Machine-learning estimates, not calculations

According to estimated r2SCAN, vacancy-assisted Si on N sites (with V_N) in WC-type TaN has a rate-limiting migration barrier of 4.99 eV.